Neural-network predictions (not simulated directly)

- tetragonal Rh$_4$Zn (I4/m): ML-r2SCAN average imaginary part of the interband relative permittivity (800–2500 nm) 91.2